These calculated values have been blurred a little, so none is exact

Q: What does approximate HSE06 give for the Al_Si-V_N complex in beta-Si3N4 (P63/m)?
A: The binding energy (attraction positive) for Al_Si(-1) + v_N(-1) → Al_Si–v_N(-2) is -0.34 eV.

Task: estimate the approximate HSE06 result for gallium in place of one zirconium atom paired with a germanium atom occupying a zirconium site in monoclinic ZrO2 (P21/c) (remark: the host may rearrange around Ga_Zr–Ge_Zr(+1)).
Answer: binding energy of the complex formed via Ga_Zr(0) + Ge_Zr(+1) → Ga_Zr–Ge_Zr(+1) 0.57 eV

Task: estimate the approximate HSE06 result for a nearest-neighbor pair of a fluorine interstitial and carbon substituting for silicon in α-quartz SiO2 (remark: some electrons of C_Si–F_i(-3) may be the host's own; C_Si–F_i(-3) may not be converged; C_Si–F_i can rearrange into a lower defect; some electrons of C_Si(-2) may be the host's own; the host may rearrange around C_Si(-2); F_i can rearrange into a lower defect).
Answer: binding energy for C_Si(-2) + F_i(-1) → C_Si–F_i(-3) -0.67 eV

Task: estimate the approximate HSE06 result for the Ga_Cd-H_i complex in zinc-blende CdTe (F-43m).
Answer: neutral complex dissociation energy 1.2 eV

Task: estimate the approximate HSE06 result for C on B's site next to interstitial H in cubic BN.
Answer: energy lowering upon pairing, C_B(+1) + H_i(-1) → C_B–H_i(0) 3.27 eV

Task: estimate the approximate HSE06 result for the Lu_Hf substitutional defect paired with Al occupying one Hf site at nearest-neighbour distance in monoclinic HfO2.
Answer: equilibrium binding energy at the conduction band's bottom -0.33 eV

Q: What does approximate HSE06 give for the nearest-neighbour pair of the Zn-on-In substitution and the N-on-P substitution in zinc-blende InP?
A: The binding energy for all-neutral constituents is -0.45 eV.

Task: estimate the approximate HSE06 result for a Zr atom occupying an In site beside Mo at an In site in cubic In2O3.
Answer: energy released by the reaction Mo_In(+1) + Zr_In(+1) → Mo_In–Zr_In(+2) -0.17 eV

Task: estimate the approximate HSE06 result for the nearest-neighbour pair of the Cu-on-Zn substitution and a single Li atom replacing Zn in wurtzite ZnO (remark: a level of Li_Zn(0) may be missing; Li_Zn probably holds its hole too weakly here).
Answer: binding energy of the neutral pair 0.41 eV

Task: estimate the approximate HSE06 result for the nearest-neighbour pair of a vacancy on the As sublattice and the S_As substitutional defect in zinc-blende GaAs (remark: the host may rearrange around S_As–v_As(0); S_As–v_As can rearrange into a lower defect; v_As can rearrange into a lower defect).
Answer: neutral-state association energy 1.28 eV

Q: What does approximate HSE06 give for interstitial H beside a missing Al atom in alpha-Al2O3 (R-3c) (remark: the host may rearrange around v_Al–H_i(-4); v_Al–H_i(-4) may not be converged; v_Al can rearrange into a lower defect)?
A: The fixed-charge binding energy for v_Al(-3) + H_i(-1) → v_Al–H_i(-4) is -0.59 eV.

Q: What does approximate HSE06 give for a complex of N on the Si site and Se on the Si site in silicon?
A: The binding energy with the Fermi level at the conduction band's bottom is 2.18 eV.

Q: What does approximate HSE06 give for one Sc atom in place of a host Ga atom and the Sc_Ga substitutional defect on neighbouring sites in wurtzite GaN?
A: The complex binding energy, Sc_Ga(0) + Sc_Ga(0) → Sc_Ga–Sc_Ga(0) is 0.2 eV.

Task: estimate the approximate HSE06 result for a complex of a C_Si substitution and a F interstitial in zinc-blende SiGe (F-43m) (an ordered alloy) (remark: C_Si–F_i(-1) can rearrange into a lower defect; C_Si(0) can rearrange into a lower defect; F_i can rearrange into a lower defect).
Answer: binding energy (Fermi level at the conduction band's bottom) -0.07 eV

Q: What does approximate HSE06 give for the Ga vacancy as a nearest neighbour of the V_As defect in CuAu-I ordered InGaAs2 (P-4m2) (an ordered alloy) (remark: v_Ga can rearrange into a lower defect)?
A: The binding energy of the complex formed via v_As(+1) + v_Ga(-3) → v_As–v_Ga(-2) is 1.89 eV.

Q: What does approximate HSE06 give for Hf on In's site next to Sn on Ga's site in InGaZnO4 (P2/m) (an ordered alloy) (remark: Hf_In–Sn_Ga(+2) can rearrange into a lower defect)?
A: The binding energy (Fermi level at mid-gap) is 0 eV.

Task: estimate the approximate HSE06 result for substitutional carbon on the oxygen sublattice beside an Al_Ga substitution in β-Ga2O3 (remark: Al_Ga–C_O(+4) has rearranged away from the named sites).
Answer: energy released by the reaction Al_Ga(0) + C_O(+4) → Al_Ga–C_O(+4) -0.18 eV

Q: What does approximate HSE06 give for the H interstitial and the F_O substitutional defect side by side in litharge-type SnO?
A: The fixed-charge binding energy (q = 0) is 0.65 eV.

Task: estimate the approximate HSE06 result for As at a Si site next to a vacant Si site in 4H-SiC (remark: As_Si–v_Si can rearrange into a lower defect; v_Si can rearrange into a lower defect).
Answer: binding energy (positive if they attract) (As_Si(+1) + v_Si(-2) → As_Si–v_Si(-1)) 0.92 eV

Task: estimate the approximate HSE06 result for a vacancy on the N site beside substitutional Hf on the Al sublattice in wurtzite AlN.
Answer: binding energy associated with Hf_Al(+1) + v_N(+1) → Hf_Al–v_N(+2) -0.43 eV

Task: estimate the approximate HSE06 result for a complex of a Cl_S substitution and a H_i interstitial in 2H-WS2 (P63/mmc).
Answer: binding energy of the pair in charge state 0 1.12 eV

Task: estimate the approximate HSE06 result for a complex of a S_Ge substitution and an oxygen atom at an interstitial site in germanium.
Answer: binding energy of the pair in charge state 0 0.26 eV

Q: What does approximate HSE06 give for La on Hf's site next to La on Zr's site in Hf0.5Zr0.5O2 in hafnia's polar orthorhombic form, with Hf and Zr in alternate (001) planes (remark: the host may rearrange around La_Hf–La_Zr(+1); the host may rearrange around La_Hf(+1))?
A: The complex binding energy, La_Hf(+1) + La_Zr(0) → La_Hf–La_Zr(+1) is 0.72 eV.

Q: What does approximate HSE06 give for the Sb_Sn-H_i pair in rutile SnO2 (P42/mnm)?
A: The binding energy in the neutral charge state is 0.1 eV.

Q: What does approximate HSE06 give for the 1NN complex of substitutional Cl on the S site with a vacancy on the S sublattice in cubic ZnS?
A: The association energy for Cl_S(+1) + v_S(+2) → Cl_S–v_S(+3) is -0.94 eV.

Task: estimate the approximate HSE06 result for F in place of one O atom next to a vacancy on the O site in rutile TiO2 (remark: sensitive to the host's soft mode; F_O–v_O(+3) may not be converged).
Answer: binding energy of the +3 complex -0.67 eV

Task: estimate the approximate HSE06 result for a single Si atom replacing La with the N_O substitutional defect as its nearest neighbour in hexagonal La2O3.
Answer: E_B (neutral) 2.91 eV

Task: estimate the approximate HSE06 result for a vacancy left by a missing Mo atom directly beside a single C atom replacing S in 2H-MoS2 (remark: C_S–v_Mo can rearrange into a lower defect).
Answer: energy released by the reaction C_S(0) + v_Mo(-1) → C_S–v_Mo(-1) 2.06 eV

Q: What does approximate HSE06 give for N on O's site next to interstitial H in cubic Sc2O3 (Ia-3)?
A: The binding energy for E_F pinned at the conduction band's bottom is 0.21 eV.